Estimates for ideal, clean interfaces

When Im-3m Cs(100) on Imma Zn2SnO4(001) [spinel (100)] is calculated with ML-r2SCAN+rVV10 (remark: this method failed a lab check: work of separation), the work of separation is 0.93 J/m².
We ran ML-r2SCAN+rVV10 on K(110) on In2O3(11−20) (corundum structure) (remark: this method failed a lab check: a work of adhesion's change between two substrates) and found that its work of separation is 1.12 J/m².
When rhombohedral CdCl2(0001) on rhombohedral GaF3(01-12) is calculated with ML-r2SCAN+rVV10, the work of separation is 0.15 J/m².
When hexagonal Tc(0001) on tetragonal Hf2Ge(211) is calculated with ML-r2SCAN+rVV10, the work of separation is 4.2 J/m².